| formula | symmetry | functional | remark | result |
|---|---|---|---|---|
| amorphous germanium-silicon-selenium (9 at.% Ge, 43 at.% Si and 48 at.% Se) | - | ML-r2SCAN with HSE06's shift | a learned potential made the glass; this method failed a lab check | estimated band gap energy by the Tauc method 1.7 eV |
| Mn<sub>2</sub>TaZn | Fm-3m, cubic | ML-r2SCAN | - | K<sub>0</sub> 122 GPa |